ML estimates for real and hypothetical materials:

When the (40-3) surface of NbW2Mo8 (space group C2/m) is calculated with ML-r²SCAN, the E_vac − EF is 4.5 eV.
When Ni₂₁Cu₈Zr₃Ge₁₄ (space group Cmm2) is calculated with ML-r²SCAN, the estimated bandgap is 0.0 eV.
When ErCl₃O₁₂(101̄0) (space group P6₃/m) (from the bulk band edges) is calculated with ML-r²SCAN (remark: 4f levels left out), the E_vac − E_VBM is 9.6 eV.
When Sn₃AlInN₄ (space group R3m) is calculated with ML-r2SCAN+rVV10, the estimated bandgap is 0.0 eV.
When FeAl₃BaO₇ (space group P3̄m1) is calculated with ML-r²SCAN, the effective mass of holes is 6 m₀.
We ran ML-HSE06 with spin-orbit coupling on ordered Ca₂Mg₃Si₀.₅Ge₀.₅As₅ (space group I4̄) and found that its estimated bandgap is 0.8 eV.
When RhRbTeO₆ (space group C222₁) is calculated with ML-r²SCAN, the static dielectric constant ε0 is 12.
When the Te self-interstitial (Teᵢ) in CrTiYTeO₈ (space group Pnna) is calculated with ML-r2SCAN with HSE06 band edges (remark: further charges may be stable), the trap level Et − Ev (+1/0) is 2.3 eV.
When amorphous La₁₇S₅₄Se₂₂Te₇ is calculated with ML-r2SCAN+rVV10 (remark: a learned potential made the glass), the Young's modulus is 24 GPa.
We ran ML-r²SCAN on crystalline VZrC2 on amorphous Al2O3 (remark: a learned potential made the glass) and found that its unrelaxed work of adhesion is 1.2 J m-2.
When amorphous Al62B30Ti8 oxide is calculated with ML-r2SCAN with HSE06's shift (remark: a learned potential made the glass; this method failed a lab check), the estimated Tauc gap energy ET is 4.3 eV.
We ran ML-HSE06 + spin-orbit coupling on GaAs0.1875Sb0.8125/In0.5Al0.5As on InP(001) (remark: this method failed a lab check) and found that its conduction band lineup (second layer measured from the first layer) is -0.2 eV.
We ran ML-r2SCAN+rVV10 with HSE06 band edges on a P vacancy (VP) in Mg₃YAsP₂ (space group P2₁/m) (remark: further charges may be stable) and found that its trap level Et − Ev (0/-1) is 1.5 eV.
When a NbB/BeTe(110) Schottky contact is calculated with ML-r²SCAN, the interface energy is 1.7 J m-2.
When MoV₇Ti₄O₂₈(145̄0) (space group R3) is calculated with ML-r²SCAN, the E_vac − EF is 6.2 eV.
We ran ML-RPBE on GeAs₂(1 0 0) (space group Pa3̄) and found that its ΔE_H (RPBE) is 0.3 eV.
We ran ML-HSE06 on BiCaSe₂F (space group P4/nmm) and found that its estimated bandgap is 0.9 eV.
We ran ML-r²SCAN on a-Al₂O₃ covered by Mg₃Al (remark: a learned potential made the glass; this method failed a lab check) and found that its effective metal work function is 3.4 eV.
We ran ML-HSE06 on ordered CaZr₀.₅Ti₀.₅N₂ (space group P2/m) and found that its estimated bandgap is 1.0 eV.
We ran ML-r2SCAN with HSE06 band edges on RhSi on Cd2SeTe(001) (remark: this method failed a lab check) and found that its Schottky barrier to the conduction band is 0.1 eV.
When ordered HfSi₀.₆Ge₀.₄Ag₂O₅(112̄0) (space group P6₃mc) is calculated with ML-r²SCAN, the E_vac − E_VBM is 5.6 eV.
We ran ML-r2SCAN+rVV10 on a neutral S vacancy (VS) in Dy₆LiS₈ (space group Fm3̄m) (S-rich chemical potentials) and found that its formation energy E_f is 5.1 eV.
When single-layer PtSe₂ in contact with Cd(101̄0) is calculated with ML-r2SCAN+rVV10 with HSE06 band edges (remark: this method failed a lab check), the Schottky barrier to the conduction band is 0.7 eV.
We ran ML-r2SCAN with HSE06's shift on amorphous Ta₂O₅-GeO₂ (42.9 mol% Ta₂O₅, balance GeO₂) (remark: a learned potential made the glass; this method failed a lab check) and found that its estimated Tauc gap energy ET is 4.9 eV.
We ran ML-r2SCAN+rVV10 on single-layer GaS in contact with VTe₂ and found that its rigid work of separation is 0.3 J m-2.
When Ag migration by the vacancy mechanism in NiAg3 (space group P4/mmm) (path: the easiest) is calculated with ML-r2SCAN on a learned potential's paths, the migration barrier Em is 0.5 eV.
We ran ML-HSE06 on Ge₁₂H₁₀Cd₂N₁₆ (space group P1̄) and found that its estimated bandgap is 3.0 eV.
When the (001) surface of InSe (space group C2/m) (from the bulk band edges) is calculated with ML-r2SCAN+rVV10, the E_vac − E_VBM is 5.4 eV.
When single-layer antimonene in contact with Pt₃Sn(111) is calculated with ML-r2SCAN+rVV10 with HSE06 band edges (remark: this method failed a lab check), the Schottky barrier to the conduction band is 0.8 eV.
When amorphous Si₀.₈₆La₀.₁₄OxNy (N/(N+O) = 0.93) is calculated with ML-r2SCAN with HSE06's shift (remark: a learned potential made the glass; this method failed a lab check), the estimated Tauc gap energy ET is 4.3 eV.
When ordered Hf₁.₅Ti₀.₅SiO₆ (space group C2/c) is calculated with ML-r²SCAN, the K0 is 223 GPa.
We ran ML-r2SCAN with HSE06 band edges on Cl on O's site in Ac(OH)2Br (space group P21/m) (in the growth that favours it most) (remark: further charges may be stable) and found that its defect formation energy E^f for a mid-gap Fermi level is 2.4 eV.